Q: What does an ML model of a dielectric-dependent hybrid with spin–orbit coupling give for PbZr0.25Sn0.75O3/Ba0.5Pb0.5SnO3 on BiSc0.25In0.75O3(001) (remark: this method failed a lab check)?
A: The VBO (PbZr0.25Sn0.75O3 − Ba0.5Pb0.5SnO3) is 0.59 eV.

Task: estimate the ML-DFT-r2SCAN result for the dilute limit of Ir doping in Al in P6_3/mmc.
Answer: impurity solution energy relative to its pure element -2.19 eV

Task: estimate the ML-DFT-r2SCAN result for an AsRuTa(110) slab in F-43m (from the bulk band edges).
Answer: VBM depth below vacuum 4.30 eV

Q: What does ML-HSE06 with spin–orbit coupling give for the Si/SiGe (Ge fraction 0.25) heterojunction on a (001) Si0.75Sn0.25 substrate (remark: this method failed a lab check)?
A: The VBO (Si − Si0.75Ge0.25) is -0.11 eV.